ML-r²SCAN gives BaMg9Sc9Ga4Ni in P-6m2 an interband ε2 (2 eV) of 17.5.
ML-r2SCAN+rVV10 shifted to the HSE06 gap predicts that K2Rb4Y6NpU2S18 in P1 has a birefringence at long wavelengths of 0.119.
ML-r²SCAN gives KClO2 in P6_3mc a minimum lattice thermal conductivity of 0.632 W/(m K).
ML-r²SCAN predicts that LaNi3PdAl in P2/m has a volume of 15.6 Å³ per atom.
ML-r²SCAN predicts that Hf8Al5ZnPt3Rh7 in Cm has a states at the Fermi level of 0.341 per eV per atom.
ML-r²SCAN predicts that Ni4CuZr in P4/mmm (remark: probably metallic, and in good metals electrons carry most of the heat) has a minimum lattice thermal conductivity of 1.19 W/(m K).
ML-HSE gives K3GaSe3(010) surface in P2_1/c (from the bulk band edges) an electron affinity of 1.17 eV.
ML-r²SCAN gives VAu3Co8 in P3m1 an elastic constant (C11) of 278 GPa.
ML-r2SCAN shifted to the HSE06 gap gives BaCd2P2 in P-3m1 a refractive index at long wavelengths of 3.12.
ML-r²SCAN gives Dy18CoTc2O36 in P-1 (remark: 4f moments left out) a net magnetic moment of 0.035 μB per atom.
ML-r2SCAN+U+rVV10 gives Rb2LiVBr6 in C2/m a distance to the next valence band of its spin of 0.024 eV.
ML-r²SCAN predicts that Cd2Ga2O5 in P2/c has a widest phonon gap of 17 cm-1.